GdOsP (space group Pnma, orthorhombic)
functional: ML-r2SCAN meta-GGA
bulk modulus: 166 GPa

Re3Ir–a-Al2O3 interface
functional: ML-r2SCAN meta-GGA
remark: a learned potential made the glass
unrelaxed work of separation: 1.96 J/m²

Mg2MoPd9 (space group P4/mmm)
functional: ML-r2SCAN meta-GGA
shear modulus: 65 GPa

amorphous Si60Mg40 oxynitride with 8% N
functional: an ML model of a learned potential
density: 2.58 g/cm³

SrZrO3/SrHf0.5Ti0.5O3 on Sr0.5Pb0.5Hf0.75Ge0.25O3(001)
functional: an ML model of a dielectric-dependent hybrid + spin-orbit coupling
remark: this method failed a lab check
electron barrier from the first layer into the second: -0.96 eV

LiBTeO5 (space group P-1, triclinic), neutral missing O atom (v_O), O-rich
functional: ML-r2SCAN meta-GGA
formation energy: 1.90 eV

AgCuCdSiTe4 (space group I-4, tetragonal), In substitutional on Cd (In_Cd)
functional: ML-HSE06 hybrid DFT
remark: further charges may be stable
transition level above valence band (+1/0): 1.05 eV

ZrYb4O(AsO3)3 (space group Cm, monoclinic)
functional: ML-r2SCAN meta-GGA
formation energy: -2.70 eV/atom

BiGa3S4 (space group Cc), interstitial Ga
functional: ML-r²SCAN+rVV10 with HSE06 band edges
remark: further charges may be stable
transition level above valence band (+1/0): 1.74 eV

Ca6CSe5 (space group C2/m, monoclinic)
functional: ML-r²SCAN+rVV10
formation energy: -1.90 eV/atom

W3MoSe8 (space group P-6m2, hexagonal)
functional: ML-r²SCAN+rVV10
formation energy: -0.66 eV/atom

MgRu2Si2(201) surface (space group P4/mbm, tetragonal)
functional: ML-DFT (PBEsol)
surface energy: 1.74 J/m2